Machine-learning estimates, not calculations

When TiSi2(010) [Fddd]/PbO(100) is calculated with surrogate r2SCAN+rVV10 (remark: this method failed a lab check: work of separation), the work of separation per unit area is 0.52 J/m2. We ran surrogate r2SCAN+rVV10 on a film of Ru(0001) on scheelite-type BaWO4(101) (remark: this method failed a lab check: a work of adhesion's change between two substrates) and found that its interface separation energy is 0.73 J/m2.